{"compound": "Ba₂GeO₄", "space_group": "I4/mmm, no. 139", "system": "N substitutional on O (NO)", "method": "ML-HSE06", "remark": "further charges may be stable", "(+/0) CTL above the VBM [eV]": 1.00}
{"compound": "BeSiAs₂", "space_group": "P4̄m2, no. 115", "system": "Si vacancy (VSi), in the growth regime where the defect forms most readily", "method": "ML-r²SCAN with HSE06 band edges", "remark": "further charges may be stable", "defect formation enthalpy with the Fermi energy at midgap [eV]": 2.48}
{"compound": "Cu₃PO₄", "space_group": "P6₃, no. 173", "system": "Li substitutional on Cu (LiCu), in the growth regime where the defect forms most readily", "method": "ML-r²SCAN with HSE06 band edges", "remark": "further charges may be stable", "defect formation enthalpy with the Fermi energy at midgap [eV]": 0.12}
{"compound": "Cr3TaS8", "space_group": "R-3m", "method": "ML-HSE06", "estimated bandgap energy [eV]": 0.00}
{"compound": "RhPb2 on GaN(10-10)", "method": "ML-r2SCAN", "interface energy [J/m²]": 1.57}
{"compound": "glassy Ga₁₃Sb₂₃Se₆₄", "method": "ML-r²SCAN+D3", "remark": "a learned potential made the glass", "formation energy per atom [eV atom⁻¹]": -0.29}
{"compound": "laurionite-type Ba(OH)Cl", "method": "ML-r²SCAN and r²SCAN+rVV10", "static relative permittivity": 8.4}
{"compound": "sodium yttrium germanide NaY₄Ge₅", "space_group": "Cmcm, no. 63", "system": "(010) surface plane", "method": "ML-PBEsol", "work function Φ [eV]": 2.10}
{"compound": "intermetallic Ba₃Os₂Sn₂", "space_group": "I4/mmm, no. 139", "method": "ML-r2SCAN", "formation energy [eV atom⁻¹]": -0.27}
{"compound": "lead(100)–single-layer bismuth telluride interface", "method": "ML-r²SCAN+rVV10 with HSE06 band edges", "remark": "this method failed a lab check", "E_c − E_F at the interface [eV]": -0.73}
{"compound": "glassy Zr₀.₇₅Sc₀.₂₅O₁.₈₇₅", "method": "ML-r²SCAN with HSE06's shift", "remark": "a learned potential made the glass; this method failed a lab check", "estimated optical band gap E_g from the Tauc plot [eV]": 5.13}
{"compound": "GeAsSe", "space_group": "Pnna, no. 52", "system": "N substitutional on Se (NSe)", "method": "ML-HSE06", "remark": "further charges may be stable", "(+/0) CTL above the VBM [eV]": 0.52}
{"compound": "adamite-type Zn₂(PO₄)(OH)", "method": "ML-r2SCAN", "bulk modulus B_0 [GPa]": 92}
{"compound": "zinc sulfide/Hg₀.₃₁₂₅Zn₀.₆₈₇₅Se heterojunction, pseudomorphic on Al₀.₃₇₅Ga₀.₆₂₅P(001)", "method": "ML-HSE06+SOC", "remark": "this method failed a lab check", "CBO (Hg₀.₃₁₂₅Zn₀.₆₈₇₅Se relative to ZnS) [eV]": -0.93}
{"compound": "(110)-oriented Ti₆Si₇Bi₁₆ surface", "space_group": "Fdd2, no. 43", "method": "ML-r2SCAN", "surface energy γ [J/m²]": 0.39}
{"compound": "glassy Si₀.₇₄Sr₀.₂₆O₁.₇₄", "method": "ML-r2SCAN", "remark": "a learned potential made the glass", "formation energy per atom [eV atom⁻¹]": -3.03}